Machine-learning estimates, not calculations

crystal; theory; remark; W_sep [J/m^2]
LaCu2(10-11) grown on YB4(100); ML-estimated r2SCAN+rVV10; -; 2.36
Cu3VS4(110) grown on YAlO3(100); ML-estimated r2SCAN+rVV10; -; 1.13
hexagonal La(0001) grown on AgGaS2(101); ML-estimated r2SCAN+rVV10; this method failed a lab check: work of separation; 2.16
YScO3(001) grown on InGaSb2(100) [zincblende (110)]; ML-estimated r2SCAN+rVV10; -; 0.76
P63/mmc Mg(0001) on Pm-3m Ni3Si(111); ML-estimated r2SCAN+rVV10; -; 2.65
LaGa2(10-12) grown on LaAsTe(101); ML-estimated r2SCAN+rVV10; this method failed a lab check: work of separation; 1
Cu2GeS3(010) grown on Rb2SnCl6(110); ML-estimated r2SCAN+rVV10; -; 0.33
TaB2(10-12) grown on TiN(100); ML-estimated r2SCAN+rVV10; -; 3.25